Approximate values from a learned model for known or invented materials (not first-principles results)

Calculations on Cu2ZnSnTe3Se in P1, No. 1 with ML-r2SCAN+rVV10 yield a widest phononic band gap of 6 cm⁻¹.
Calculations on CsFeO2 in C2/m, No. 12 with ML-r2SCAN+U yield a widest phononic band gap of 98 cm⁻¹.